Machine-learning estimates, not calculations

ML-r2SCAN+rVV10 run on Si2N2O (110)/Ca2Sn (001) interface finished: work of separation = 1.62 J/m²
ML-r2SCAN+rVV10 run on P63/mcm Hf5Si3(0001) on R-3m SrUO4(01-12) (remark: this method failed a lab check: work of separation) finished: work of separation = 2.92 J/m²
ML-r2SCAN+rVV10 run on Nb3Te (111)/ScSi (001) interface finished: work of separation = 3.1 J/m²
ML-r2SCAN+rVV10 run on V3Sb (110)/Ta2Se3 (10-1) interface finished: work of separation = 2.73 J/m²
ML-r2SCAN+rVV10 run on Al-terminated 211 MAX-structured Ta2AlC (0001)–La (001) interface (remark: this method has passed no lab check, and failed one on pairs that react) finished: work of separation = 2.32 J/m²
ML-r2SCAN+rVV10 run on CaCrO4 (101)/Mg2NF (001) interface finished: work of separation = 1 J/m²
ML-r2SCAN+rVV10 run on lithium metasilicate-structured Li2SiO3 (100)–Sr (111) interface (remark: this method failed a lab check: a work of adhesion's change between two substrates) finished: work of separation = 0.42 J/m²
ML-r2SCAN+rVV10 run on I4/mmm In(001) on R-3c AlF3(01-12) (remark: this method failed a lab check: work of separation) finished: work of separation = 0.21 J/m²